Calculated results with some random noise added

monoclinic HfO2 (P21/c), C on O's site next to interstitial F by approximate HSE06 (remark: C_O–F_i(+3) can rearrange into a lower defect; C_O–F_i(+1) can rearrange into a lower defect; C_O–F_i can rearrange into a lower defect) → +3/+1 ionization level above the VBM 2.37 eV
β-Ga2O3, Mg on the Ga sublattice next to a single Mg atom replacing Ga by approximate HSE06 → ε(0/-1) above the valence band maximum 0.88 eV
cubic Y2O3 (Ia-3), Zr_Y substitution beside Si replacing an Y atom by approximate HSE06 → transition level for 0/-1 relative to the VBM 5.19 eV
α-Al2O3, complex of substitutional C on the Al site and the O_i defect at nearest-neighbour separation by approximate HSE06 → thermodynamic charge transition level (+1/-1) from the valence band 2.61 eV
wurtzite AlN, Ga on Al's site next to interstitial H by approximate HSE06 → E(+1/-1) − E_VBM 3.78 eV
rutile GeO2 (P42/mnm), nearest-neighbor pair of the germanium vacancy and arsenic at a germanium site by approximate HSE06 (remark: As_Ge–v_Ge can rearrange into a lower defect) → ε(-2/-3) − E_V 2.31 eV
HfZrO4 (Pc), tungsten on the hafnium site, an ordered alloy by approximate HSE06 (remark: some electrons of W_Hf(-4) may be the host's own; some electrons of W_Hf(-6) may be the host's own; W_Hf(-6) may not be converged; the host may rearrange around W_Hf(-6)) → (-4/-6) level measured from the valence band maximum 5.87 eV
hafnon (HfSiO4), fluorine atom occupying an oxygen site next to a hydrogen atom at an interstitial site by approximate HSE06 → transition level above valence band (+2/0) 4.07 eV
diamond (C), nearest-neighbour configuration of substitutional Ge on the C site and substitutional Al on the C site by approximate HSE06 → +1/0 charge-state transition energy above the VBM 2.3 eV
4H-SiC, N occupying one C site and a single N atom replacing C on neighbouring sites by approximate HSE06 (remark: N_C–N_C(+1) may not be converged) → +2/+1 level relative to the VBM 2.57 eV
α-quartz SiO2, Sn at a site normally held by Si as a nearest neighbour of As on the Si sublattice by approximate HSE06 (remark: the host may rearrange around As_Si–Sn_Si(-1)) → transition level above valence band (+1/-1) 4.21 eV
rhombohedral perovskite LaAlO3, N_O substitutional defect with the Mg_Al substitutional defect as its nearest neighbour by approximate HSE06 (remark: Mg_Al–N_O(+1) has rearranged away from the named sites; the host may rearrange around Mg_Al–N_O(+1)) → (+2/+1) level measured from the valence band maximum 1.65 eV
hexagonal La2O3, N on O's site next to a vacancy of La by approximate HSE06 (remark: N_O–v_La(+4) may not be converged) → transition level above valence band (+4/+2) 1.17 eV
zinc-blende CdTe, V_Cd-V_Cd pair by approximate HSE06 (remark: v_Cd–v_Cd(0) can rearrange into a lower defect; the host may rearrange around v_Cd–v_Cd(0); v_Cd–v_Cd can rearrange into a lower defect) → 0/-2 level relative to the VBM 1.25 eV
zinc-blende AlAs (F-43m), V_Al-H_i complex by approximate HSE06 (remark: v_Al–H_i can rearrange into a lower defect) → ε(+1/0) above the valence band maximum -0.15 eV
rutile SnO2, Sb on Sn's site next to a vacancy of O by approximate HSE06 → transition level above valence band (+3/+1) 1.71 eV
ZrSiO4 (I41/amd), substitutional phosphorus on the silicon sublattice beside phosphorus on the silicon site by approximate HSE06 → +2/0 level, VBM-referenced 5.34 eV
bixbyite In2O3 (Ia-3), first-neighbour pair formed by Sn occupying one In site and N on the O sublattice by approximate HSE06 (remark: N_O–Sn_In(+5) has rearranged away from the named sites; the host may rearrange around N_O–Sn_In(+5); N_O–Sn_In(+5) may not be converged; the host may rearrange around N_O–Sn_In(+3)) → transition level above valence band (+5/+3) 0.94 eV